Learned estimates of DFT results (not first-principles results):

With ML-r2SCAN+rVV10, we obtain for a neutral Si monovacancy (VSi) in monoclinic Ba₃Si₂P₄ in C2/c (Si-rich regime) an E_f of 2.28 eV.

Calculations on CsCl-type TmTl(110) on top of hexagonal InN(10-10), fit 2 with ML-r2SCAN+rVV10 with HSE06 band edges (remark: this method failed a lab check; 4f levels left out) yield a Schottky barrier to the conduction band of -0.83 eV.